Machine-learning estimates, not calculations

crystal	space group	case	theory	result
quartz-type GeO2	-	vacancy of Ge next to interstitial Na	surrogate HSE06	binding energy for v_Ge(0) + Na_i(+1) → v_Ge–Na_i(+1) 0.74 eV
silicon	-	nearest-neighbour pair of Sn at a site normally held by Si and Pd on the Si sublattice	ML-predicted HSE06	stabilization energy of the pair in Pd_Si(+1) + Sn_Si(0) → Pd_Si–Sn_Si(+1) 0.24 eV
HfZrO4	Pc	Be_Hf-C_i complex, an ordered alloy	ML-HSE06	defect-pair binding energy for Be_Hf(-2) + C_i(+2) → Be_Hf–C_i(0) 3.07 eV
wurtzite GaN	P63mc	B on Ga's site next to interstitial Cl	ML-estimated HSE06	defect-pair binding energy for B_Ga(0) + Cl_i(0) → B_Ga–Cl_i(0) 1.31 eV
zinc-blende GaAs	F-43m	sulfur on the arsenic site paired with a lithium atom at an interstitial site	ML-HSE06	binding energy (positive if they attract) (S_As(+1) + Li_i(+1) + 2 e⁻ → S_As–Li_i(0)) -0.03 eV
ferroelectric orthorhombic HfO2	-	nearest-neighbor pair of Se on the O site and I replacing an O atom	ML-predicted HSE06	binding energy in the neutral charge state 0.56 eV
4H-SiC	-	Ge on Si's site next to interstitial H	ML-estimated HSE06	binding energy associated with Ge_Si(0) + H_i(+1) → Ge_Si–H_i(+1) 0.14 eV
zinc-blende InP	-	Sn occupying one In site directly beside an interstitial Cr atom	ML-HSE06	binding energy of the pair in charge state +2 -0.31 eV
β-Si3N4	-	I on N's site next to Zr on Si's site	ML-estimated HSE06	binding energy of the pair in charge state +1 1.37 eV
beta-Ga2O3	C2/m	nearest-neighbour configuration of C occupying one O site and Te on the O sublattice	ML-predicted HSE06	binding energy (positive if they attract) (Fermi level at the conduction band's bottom) 0.41 eV
bixbyite In2O3	-	nearest-neighbor pair of an O vacancy and an As_O substitution	surrogate HSE06	binding energy (positive if they attract) (As_O(-1) + v_O(+2) → As_O–v_O(+1)) 1.56 eV
hexagonal La2O3	P-3m1	C on La's site next to In on La's site	surrogate HSE06	fixed-charge binding energy for C_La(+2) + In_La(0) → C_La–In_La(+2) 0.56 eV
anatase TiO2	-	N substituting for O and interstitial F side by side	estimated HSE06	binding energy with the Fermi level at the host's own trapped hole's level -1.41 eV
zincite (ZnO)	-	first-neighbour pair formed by one Lu atom in place of a host Zn atom and a vacant Zn site	ML-estimated HSE06	fixed-charge binding energy for Lu_Zn(+1) + v_Zn(-1) → Lu_Zn–v_Zn(0) 0.91 eV
wurtzite AlN	P63mc	Nb_Al-Ti_Al pair	ML-estimated HSE06	equilibrium binding energy at the valence band's top -1.01 eV
monoclinic ZrO2	-	Mg replacing a Zr atom beside As in place of one O atom	ML-predicted HSE06	pair binding energy (As_O(-1) + Mg_Zr(-2) → As_O–Mg_Zr(-3)) -0.13 eV
zinc-blende GaP	-	oxygen atom occupying a phosphorus site next to yttrium in place of one gallium atom	ML-predicted HSE06	binding energy of the -1 complex 1.12 eV
wurtzite BeO	P63mc	vacancy of Be next to interstitial Ni	estimated HSE06	complex binding energy for total charge +1 3.41 eV